Within ML-r2SCAN+U, tetragonal lithium manganese(III,IV) oxide (temperature: 300 K) is found to have an isotopically pure κ_ph of 17.5 W m-1 K-1. Within ML-HSE06 hybrid DFT, non-crystalline Sb0.5Ge0.28S0.13As0.09 (remark: a learned potential made the glass) is found to have an estimated energy gap excluding band tails of 1.29 eV. Within ML-r2SCAN+rVV10 with HSE06 band edges, tetragonal BaO2(001) covered by hexagonal ZnO(11-20), lattice match 2 is found to have a valence band discontinuity ΔE_v (positive if higher in ZnO) of -0.07 eV. Within ML-r2SCAN meta-GGA, tristrontium phosphate (Sr3(PO4)2) (space group Cmce) (temperature: 300 K) is found to have an isotopically pure κ_ph of 1.86 W m-1 K-1.